Estimates only: a machine-learned model predicted what each named method would give, and no value below is a calculation or measurement. Some random noise has been added.

Within the ML-r2SCAN+rVV10 approximation, the work of separation (relaxed, with the impurity staying on whichever surface gives the lower energy) for the Pb(111)-on-Ti-terminated 211 MAX-type Ti2AlC(0001) interface carrying sulfur at an areal density of 9.7 nm^-2 (remark: this method has passed no lab check, and failed one on pairs that react) takes the value 0.8 J/m^2.
The ML-hybrid DFT (HSE06) functional places the pair binding energy for neutral defects (positive if bound) for the vacancy–Fe complex (V_La–Fe_i) in hexagonal La2O3 (P-3m1, trigonal) at 6.1 eV.
Method: ML-DFT (r2SCAN); property: energy of segregation (dopant at the optimal interface site minus dopant in the semiconductor); structure: zirconium at an interstitial site at the junction of HfRh3 (relaxed from COD 1537856) and Si(111) (remark: an idealized interface); value: about -3.6 eV.
Modelling an interstitial nickel atom at the boundary between Si(111) and a film of YTe (relaxed from COD 9008769) (remark: an idealized interface) with ML-DFT (r2SCAN), one finds that the segregation energy per dopant atom is -1.3 eV.
Result for the zinc interstitial bound to a vacancy with three Zn on neighbouring lattice sites in diamond cubic Si (Fd-3m), ML-hybrid DFT (HSE06) level, interstitial trapping energy (energy before capture minus energy after, neutral charge states throughout): about 3.0 eV.
ML-hybrid DFT (HSE06) predicts the binding energy (positive if they attract) (between neutral defects) for the (S_O + Li_i) complex in corundum (alumina) to be about -0.3 eV.
Evaluating the impurity-modified work of separation for a film of TiN(001) on MnP-type PtSi(111) with an amount of hydrogen equivalent to 0.57 ML at the interface (remark: not checked against measurements) with ML-DFT (r2SCAN) gives about 0.0 J/m^2.
In the case of interstitial C next to interstitial Cl in diamond-cubic Ge (Fd-3m), the binding energy of the complex for neutral pair from neutral constituents (positive = bound) from ML-hybrid DFT (HSE06) is 0.6 eV.
